# ML estimates (not first-principles results)

ML-r2SCAN with HSE06 band edges run on AlPb₂CuSe₄ (I-42m), Pb-site vacancy (VPb) (remark: further charges may be stable) finished: (0/-) level relative to the valence band maximum = 0.0 eV